Estimates, from a fitted model

# ML-estimated heat of formation [eV/atom]; ML-estimated average volume per atom [Å³]; ML-estimated bulk modulus [GPa]; ML-estimated Hill shear modulus [GPa]; ML-estimated thermal conductivity k [W/mK]
PrAl8Mn4 = -0.33, 15.70, 101, 73, 10.4
ScFe3Br9 = -1.11, 27.6, 16.2, 9, 1.11
MoSe3 = -0.49, 22.1, 35.5, 22, 5.0
Cs2NaGdH6 = -0.43, 19.32, 19.8, 14, 1.60
Gd4 P3 = -1.53, 24.0, 81, 41, 2.71
Fe1 N3 Sr2 = -0.81, 16.10, 88, 42, 4.68
Cd2 Ni1 = -0.06, 18.07, 84, 30, 72
Ti4BaCu3O12 (space group Im-3) = -2.60, 10.57, 185, 100, 3.11
Cd1 H3 Rb1 = -0.13, 17.10, 19.0, 14, 1.88
bromine(I) fluoride = -0.58, 21.9, 9.6, 6.0, 1.32
Au1 Si1 = -0.05, 17.62, 113, 38, 34.0
Ga$_{0.0097}$Al$_{0.9633}$Te = -0.51, 29.2, 27.6, 15, 5.2
indium trichloride = -1.40, 26.5, 13.4, 7.8, 1.69
O6 Te2 Zr1 (space group P2$_1$/c, #14) = -2.00, 16.25, 34.3, 23, 1.94
As1 La1 Ni1 S5 = -0.99, 21.2, 48.5, 25, 1.44
Cd2 Sn1 = -0.01, 25.5, 45.9, 16, 37.8